According to ML-r²SCAN+rVV10 with HSE06 band edges, LaPt2(110) on Sr2Ta2O7(010) (remark: this method failed a lab check) has a φBn of 0.01 eV. At the ML-r²SCAN+rVV10 with HSE06 band edges level, VNi3(001) on Sb2S3(100) (remark: this method failed a lab check) shows a φBn of 0.84 eV. At the ML-r²SCAN+rVV10 with HSE06 band edges level, Ti3Al(0001) on BeO(11-20) (remark: this method failed a lab check) shows a φBn of 4.46 eV. According to ML-r²SCAN+rVV10 with HSE06 band edges, Sr(10-10) on BaSrTi2O6(110) [perovskite (100)] (remark: this method failed a lab check) has a φBn of -0.03 eV.